Estimates, from a fitted model

Columns: ML-estimated Debye temperature [K]; ML-estimated highest optical phonon frequency [cm⁻¹]; ML-estimated energy of formation [eV/atom]; ML-estimated thermal expansion coefficient [10⁻⁶ K⁻¹]; ML-estimated Young's modulus [GPa]
CaY2CuO5 = 470 698 -3.10 9.2 165
TiNdNO = 410 594 -2.46 10.2 207
Nb6B5 = 690 663 -0.77 6.5 464
PrNiPO (P4/nmm) = 310 480 -2.06 12.4 125
Cu2.89Ag0.11SbSe4 = 230 219 -0.22 9.5 57
BaIn2Se2S2 = 200 330 -1.25 12.0 43.8
Be3Sc2Si6O18 = 760 1180 -3.28 0.7 207
Fe3IrO = 330 443 -0.50 9.1 188
TaPtSn = 240 190 -0.42 7.7 155
SeNiIn5 = 210 194 -0.26 18.0 68
Yb5Ga2Fe9Pt9 = 230 260 -0.60 12.5 134
NaCa3Ru4O12 = 510 694 -1.94 10.6 176
Na3In = 180 179 -0.09 43.7 15.0
Ga9Li6LuO7 = 400 588 -1.61 17.8 114
BaYbGa4 = 250 204 -0.57 16.4 77
BiSb = 150 117 -0.03 12.2 46.8